Within ML-DD-RSH-CAM, interstitial H in YVO4 (P21/c) (remark: further charges may be stable) is found to have a (+/0) donor level above the valence band of 3.41 eV.
Within ML-HSE06, the Nb_{Hf} defect in SnHf₃O₈ (P2, #3) (remark: further charges may be stable) is found to have a (+/0) donor level above the valence band of 4.00 eV.
Within ML-r2SCAN+rVV10 with HSE06 band edges, Mg on Cu's site in Cu2FeGeTe4 (I-42m) (remark: further charges may be stable) is found to have a (+/0) donor level above the valence band of 0.72 eV.
The Hᵢ defect in Se (P3₁21, #152) was studied in ML-HSE06 (remark: further charges may be stable), where its (+/0) donor level above the valence band equals 0.71 eV.